1. In0.5625Ga0.4375As0.1875Sb0.8125/In0.4375Ga0.5625As0.3125Sb0.6875 on InAs(001): ML-HSE06 with spin–orbit coupling (remark: this method failed a lab check) CBO (In0.4375Ga0.5625As0.3125Sb0.6875 relative to In0.5625Ga0.4375As0.1875Sb0.8125) -0.08 eV
2. AlAs0.375P0.625–Al0.9375Ga0.0625As heterointerface, (001) orientation, at the in-plane lattice constant of GaAs0.3125P0.6875: ML-HSE06 with spin–orbit coupling (remark: this method failed a lab check) CBO (Al0.9375Ga0.0625As relative to AlAs0.375P0.625) 0.14 eV